Calculated results with some random noise added

* ZrSiO4 (I41/amd), Ru migration by the interstitial mechanism, zircon-type, charge +1, unpaired electrons: 1: approximate r²SCAN (remark: If the spin changes on the way, to 3 unpaired electrons, the barrier in r2SCAN could be as low as 1.00 eV; If the spin changes on the way, to 3 unpaired electrons, the barrier in HSE06 could be as low as 1.02 eV) migration energy along at least the [0 0 1] direction 1.53 eV